ML-HSE gives a native Ca interstitial (Ca_i) in CaSn3F12 in P1, no. 1 (remark: further charges may be stable) an acceptor level (-1/0) above E_v of 4.1 eV.
ML-r2SCAN+rVV10 predicts that CuAlTeSe in I4/m, no. 87 has an E_form of -0.5 eV atom⁻¹.
an ML model of a dielectric-dependent hybrid+SOC predicts that LaYO3/YLuO3 on NdScO3(001) (remark: this method failed a lab check) has a valence-band offset (LaYO3 minus YLuO3) of -0.4 eV.
ML-HSE predicts that Sr on the Ag site (SrAg) in AgCuGa2O4 in P-6m2, no. 187 (remark: further charges may be stable) has a donor level (0/+1) above E_v of 1.6 eV.